TiB on diamond(110) was studied in ML-r²SCAN with HSE06 band edges (remark: this method failed a lab check), where its ΦBn equals 4.32 eV.

Within ML-r²SCAN with HSE06 band edges, 4H-SiC (0001) covered by Ti3Au (remark: this method failed a lab check) is found to have a ΦBn of 1.01 eV.

Within ML-r²SCAN with HSE06 band edges, ZnO (0001) covered by CaGe (remark: this method failed a lab check) is found to have a ΦBn of -0.69 eV.

AlN (10-10) covered by TiAl2 was studied in ML-r²SCAN with HSE06 band edges (remark: this method failed a lab check), where its ΦBn equals 2.48 eV.

InP (001) covered by Pd2As was studied in ML-r²SCAN with HSE06 band edges (remark: this method failed a lab check), where its ΦBn equals 0.45 eV.

Within ML-r²SCAN with HSE06 band edges, GaP (001) covered by Ti3Au (remark: this method failed a lab check) is found to have a ΦBn of 1.06 eV.

AlAs (001) covered by Hf2Ga was studied in ML-r²SCAN with HSE06 band edges (remark: this method failed a lab check), where its ΦBn equals 0.73 eV.

PtGe on AlN(0001) was studied in ML-r²SCAN with HSE06 band edges (remark: this method failed a lab check), where its ΦBn equals 3.02 eV.

Within ML-r²SCAN with HSE06 band edges, O-terminated diamond (111) covered by La2Ni3 (remark: this method failed a lab check) is found to have a ΦBn of 4.20 eV.

ZnO (10-10) covered by Nb3Os was studied in ML-r²SCAN with HSE06 band edges (remark: this method failed a lab check), where its ΦBn equals -0.16 eV.

c-BN (001) covered by Ni3Si was studied in ML-r²SCAN with HSE06 band edges (remark: this method failed a lab check), where its ΦBn equals 3.43 eV.

Within ML-r²SCAN with HSE06 band edges, V3B2 on c-BN(110) (remark: this method failed a lab check) is found to have a ΦBn of 3.07 eV.

3C-SiC (110) covered by Cr3Si was studied in ML-r²SCAN with HSE06 band edges (remark: this method failed a lab check), where its ΦBn equals 0.49 eV.

Within ML-r²SCAN with HSE06 band edges, InBi on AlSb(001) (remark: this method failed a lab check) is found to have a ΦBn of 1.09 eV.

ZnSe (110) covered by Ir2Si was studied in ML-r²SCAN with HSE06 band edges (remark: this method failed a lab check), where its ΦBn equals 0.96 eV.

Within ML-r²SCAN with HSE06 band edges, AlN (000-1) covered by Hf2Pd (remark: this method failed a lab check) is found to have a ΦBn of 1.57 eV.

Within ML-r²SCAN with HSE06 band edges, Ga2AsP (110) covered by HfNi2Si2 (remark: this method failed a lab check) is found to have a ΦBn of 1.02 eV.

CdS (0001) covered by MoNi3 was studied in ML-r²SCAN with HSE06 band edges (remark: this method failed a lab check), where its ΦBn equals 0.07 eV.

Within ML-r²SCAN with HSE06 band edges, H-terminated diamond (111) covered by TiAl3 (remark: this method failed a lab check) is found to have a ΦBn of 4.82 eV.

Within ML-r²SCAN with HSE06 band edges, PdGa5 on GaN(0001) (remark: this method failed a lab check) is found to have a ΦBn of 1.03 eV.

ZnO (0001) covered by PdTe was studied in ML-r²SCAN with HSE06 band edges (remark: this method failed a lab check), where its ΦBn equals -0.45 eV.

Within ML-r²SCAN with HSE06 band edges, 4H-SiC (000-1) covered by Pd3Sn (remark: this method failed a lab check) is found to have a ΦBn of 1.06 eV.

Within ML-r²SCAN with HSE06 band edges, SiGe (001) covered by V3Sn (remark: this method failed a lab check) is found to have a ΦBn of 0.62 eV.

Within ML-r²SCAN with HSE06 band edges, AlSb (110) covered by PtCoO2 (remark: this method failed a lab check) is found to have a ΦBn of 1.15 eV.